Machine-learning estimates, not calculations

## Ba$_{4}$Sb$_{2}$O(001) with a VN(100) overlayer
surrogate r2SCAN+rVV10 results
remark: this method failed a lab check: work of separation
work of separation: 0.73 J/m²

## Mo(111) with a TiB$_{2}$(10-11) overlayer
surrogate r2SCAN+rVV10 results
work of separation: 4 J/m²

## Mo$_{2}$N(100) (anti-anatase type)–Mo(110) interface
surrogate r2SCAN+rVV10 results
remark: this method has passed no lab check, and failed one on pairs that react
work of separation: 4.44 J/m²

## Na$_{2}$S(111) with a SiGe(110) overlayer
surrogate r2SCAN+rVV10 results
work of separation: 0.31 J/m²

## HoTl(111) with a HfW$_{2}$(111) overlayer
surrogate r2SCAN+rVV10 results
work of separation: 3.98 J/m²

## Na(110) with a LaCu$_{2}$(10-10) overlayer
surrogate r2SCAN+rVV10 results
work of separation: 1.23 J/m²

## MoP(10-11) with a Ru(0001) overlayer
surrogate r2SCAN+rVV10 results
work of separation: 4.57 J/m²

## I4/mcm Ni2B(101) on Fm-3m NdSb(100)
surrogate r2SCAN+rVV10 results
work of separation: 2.48 J/m²

## ZnSiAs$_{2}$(101) with a SiGe(110) overlayer
surrogate r2SCAN+rVV10 results
work of separation: 1.53 J/m²

## GeS(001) with a NbSe$_{3}$(001) overlayer
surrogate r2SCAN+rVV10 results
remark: this method failed a lab check: work of separation
work of separation: 0.52 J/m²

## P4/mmm FePt(001) on Imma BaAg2(011)
surrogate r2SCAN+rVV10 results
work of separation: 2.12 J/m²

## TiSi$_{2}$(010) (C49 structure)–W(110) interface
surrogate r2SCAN+rVV10 results
remark: this method has passed no lab check, and failed one on pairs that react
work of separation: 5.18 J/m²

## TlSbTe$_{2}$(0001) with a hexagonal BN(0001) overlayer
surrogate r2SCAN+rVV10 results
work of separation: 0.22 J/m²

## P6/mmm SrPd5(0001) on Pnma Cr3C(010)
surrogate r2SCAN+rVV10 results
work of separation: 5.15 J/m²

## In(101) with a Hf$_{3}$AlN(010) overlayer
surrogate r2SCAN+rVV10 results
work of separation: 3.02 J/m²

## TiSe$_{2}$(0001) with a MoB$_{2}$(10-14) overlayer
surrogate r2SCAN+rVV10 results
work of separation: 0.85 J/m²